Machine-learning estimates, not calculations

Compound & Functional & Remark & Result \\
\hline
Y$_{2}$C(0001) grown on YB$_{2}$(11$\bar{2}$0) & ML-estimated r2SCAN+rVV10 & - & work per unit area to separate the interface into two free surfaces 2.05 J/m2 \\
Ti-terminated Ti$_{5}$Si$_{3}$(0001) with a La(111) overlayer & ML-estimated r2SCAN+rVV10 & this method has passed no lab check, and failed one on pairs that react & reversible work per unit area to separate the interface into two free surfaces 2.47 J/m2 \\
Ti-terminated Ti$_{2}$SC(0001) with a Pt(001) overlayer & ML-estimated r2SCAN+rVV10 & this method has passed no lab check, and failed one on pairs that react & reversible work per unit area to separate the interface into two free surfaces 6.54 J/m2 \\
rhombohedral InSe(0001) grown on BiCuS$_{2}$(100) & ML-estimated r2SCAN+rVV10 & - & work per unit area to separate the interface into two free surfaces 0.3 J/m2 \\
Ibam Ba2ZnSb2(010) on I4/mmm Ba2ZrS4(001) & ML-estimated r2SCAN+rVV10 & - & work per unit area to separate the interface into two free surfaces 0.89 J/m2 \\
V-terminated V$_{3}$Si(001) with a TiAl(101) overlayer & ML-estimated r2SCAN+rVV10 & this method has passed no lab check, and failed one on pairs that react & reversible work per unit area to separate the interface into two free surfaces 3.82 J/m2 \\
HfSi$_{2}$(010) grown on HoRh(110) & ML-estimated r2SCAN+rVV10 & - & work per unit area to separate the interface into two free surfaces 3.56 J/m2 \\
Co$_{2}$MnSi(110) grown on AgIn$_{5}$Se$_{8}$(001) & ML-estimated r2SCAN+rVV10 & this method failed a lab check: work of separation & work per unit area to separate the interface into two free surfaces 1.39 J/m2 \\
BaAg$_{5}$(11$\bar{2}$1) grown on HfC(100) & ML-estimated r2SCAN+rVV10 & - & work per unit area to separate the interface into two free surfaces 1.51 J/m2 \\
MoSi$_{2}$(101) grown on Cu$_{6}$Sn$_{5}$(001) & ML-estimated r2SCAN+rVV10 & - & work per unit area to separate the interface into two free surfaces 2.37 J/m2 \\
Ti$_{3}$O(0001) grown on Ta$_{2}$Te$_{3}$(20$\bar{1}$) & ML-estimated r2SCAN+rVV10 & - & work per unit area to separate the interface into two free surfaces 1.98 J/m2 \\
BaBr$_{2}$(101) grown on monoclinic HfO$_{2}$(10$\bar{1}$) & ML-estimated r2SCAN+rVV10 & - & work per unit area to separate the interface into two free surfaces 0.75 J/m2 \\